At the ML-r2SCAN+rVV10 level, CaY2ZrS6 (P63/m) shows a formation energy per atom of -2.18 eV per atom.

At the ML-r2SCAN with HSE06's shift level, amorphous 80.9SiO2·6.4B2O3·12.8ZnO (remark: a learned potential made the glass; this method failed a lab check) shows an estimated Tauc optical gap of 5.93 eV.

According to ML-r2SCAN+U, TlPu3O9 (Cmmm) has an effective mass of electrons of 2.65 mₑ.

At the ML-r2SCAN+rVV10 with HSE06 band edges level, monolayer MoSSe (Se side down) on Al(111) (remark: this method failed a lab check) shows an electron Schottky barrier of 0.68 eV.